Estimates, from a fitted model

# ML-estimated maximum zone-centre phonon frequency [meV]; ML-estimated mean atomic volume [Å³/atom]
HgSnAs2 28.4 28
NiMg(CO3)2 183 9.2
CrAu(AsSe3)2 38.8 24
Cs2KMnP6N6 (space group P21/c) 133 18.7
NBr3 98.3 30
K4V6Ir3Se24 42.6 25
caesium aluminium hydride (CsAlH4) 224 19.8
RbSrI3 (space group #62) 17.4 45